Approximate values: calculated results with some random noise added.

For the electron SBH shift of wide sample 4 of the Si/amorphous Ti0.50Si0.50 interface with P in place of Si at site 6 of layer 1 (surrounded by 4 Ti and 3 Si), approximate r²SCAN (VASP, relaxed) yields -0.1 eV.
Approximate HSE06 dopant segregation energy (interface minus Si bulk) for Tl in place of Si at the interface of GaP on Si(001) (1.69×10¹⁴ per cm²): -0.7 eV.
[approximate HSE06] The complex binding energy (neutral defects, energy cost of separating the pair) for C on N's site next to a vacancy of O in Si2N2O (Cmc21) is 0.3 eV.
We consider hafnium-site scandium paired with hafnium-site yttrium in baddeleyite-type HfO2, for which the approximate HSE06 complex binding energy (Fermi level at the conduction band minimum, energy cost of separating the pair) is about -0.4 eV.
For a system consisting of diffusion of interstitial tin in GeO2 (P42/mnm, rutile, 4+ charge state), the approximate HSE06 E_mig along [0 1 0] is 1.5 eV.
The entry for trigonal AgScSe2(10-14) with an orthorhombic MoO3(100) overlayer records the approximate r²SCAN+rVV10 interface separation energy as 0.5 J m⁻².
For the Co–InAlP2(001) interface (remark: this method failed a lab check: a barrier's change between two contacts on one III–V crystal; this method failed a lab check: a barrier's change between two nitrides or other such compounds on Si or Ge), the approximate r²SCAN with HSE06 band edges barrier height ΦBp is about 0.9 eV.
Estimated upper limit on E_mig for 3D diffusion for diffusion of interstitial argon in ZrSiO4 (I41/amd, zircon-type, neutral charge state) (remark: In r2SCAN a form with the displaced host atom further from the guest, or the host further rearranged, lies up to 0.2 eV below the lowest compact form) (approximate r²SCAN): about 2.4 eV.
If you need the complex binding energy (neutral defects, energy cost of separating the pair) for oxygen-site nitrogen paired with silicon-site phosphorus in zircon-type ZrSiO4, approximate HSE06 gives about 4.5 eV.
Approximate r²SCAN predicts the complex binding energy ((Si(Ga)-V(O))^3+ formed from Si(Ga)^+ + V(O)^2+, energy cost of separating the pair) for gallium-site silicon paired with the oxygen vacancy in indium gallium zinc oxide InGaZnO4 (P2/m, an ordered alloy) to be -0.29 eV.
Evaluating the barrier height ΦBp for C2/m Nb2Se(001) on P-6m2 InSe(0001) (remark: this method failed a lab check: a barrier's change between two metals on one substrate) with approximate r²SCAN+rVV10 with HSE06 band edges gives about 1.4 eV.
In approximate HSE06 with spin–orbit coupling, the ΔEv (CdSe relative to Hg0.625Cd0.375S0.8125Te0.1875) associated with the CdSe/Hg0.625Cd0.375S0.8125Te0.1875 interface on GaSb(001) is about -0.30 eV.
Based on approximate r²SCAN with HSE06 band edges, the barrier height ΦBn for RhSi on ZnO(10-10) (remark: this method failed its lab check) is estimated at about -0.1 eV.
We consider Ge on Si's site next to interstitial Li in α-quartz SiO2 (P3221), for which the approximate HSE06 metastable E(0/−) - E_VBM is about 4.8 eV.
The approximate r²SCAN+rVV10 with HSE06 band edges number for the ΔEc (WSeS relative to SbI3) of WSeS on SbI3 is about -0.03 eV.
We report the approximate r²SCAN E(0/2−) - E_VBM for yttrium-site silicon paired with the hydrogen interstitial in cubic Y2O3 (Ia-3) (remark: Si_Y–H_i(-2) has rearranged away from the named sites) as about 4.42 eV.
